A fitted model's guesses for possibly hypothetical materials (not first-principles results).

- Cs₃InS₉Sc₃Sn in P1, #1: ML-r2SCAN+rVV10 electron band mass 2.58 m_e
- Au₂BeBr₁₀PbRb₈ in Pnma, #62: ML-r2SCAN+rVV10 electron band mass 1.42 m_e
- CaMgTe₂ in I4̄2d, #122, carriers: both: ML-HSE06 with spin-orbit coupling where it matters electron band mass 0.46 m_e
- LaS₆Tl₃ in P1, #1: ML-DFT (r2SCAN) electron band mass 0.48 m_e
- In₂MgPo₄ in I4̄, #82: ML-r2SCAN+rVV10 electron band mass 0.073 m_e
- Sr2InSbO6 in P21/c: ML-DFT (r2SCAN) electron band mass 0.35 m_e
- NaTl2AgI4 in P2/m: ML-r2SCAN+rVV10 electron band mass 0.37 m_e
- Mn₃O₂S in C2/m, #12: ML-DFT (r2SCAN) electron band mass 0.56 m_e
- OsHF6 in P-1: ML-r2SCAN+rVV10 electron band mass 20.9 m_e
- Pb3Ti2O7 in Cmc21: ML-r2SCAN+rVV10 electron band mass 1.49 m_e
- AgCuS₃U in Cmcm, #63: ML-DFT (r2SCAN) electron band mass 3.4 m_e
- O₁₂Pt₂Sr₇Zn in R32, #155: ML-DFT (r2SCAN) electron band mass 4.4 m_e
- Ag₂F₇GaNi in Imma, #74: ML-r2SCAN+U electron band mass 0.50 m_e
- MgFeO(VO4) in Pnma: ML-r2SCAN+U electron band mass 10.9 m_e
- Ag₂LaO₂PuTe₂ in P4mm, #99: ML-DFT (r2SCAN) electron band mass 14.3 m_e
- KMnO₂ in P1̄, #2: ML-r2SCAN+U electron band mass 3.1 m_e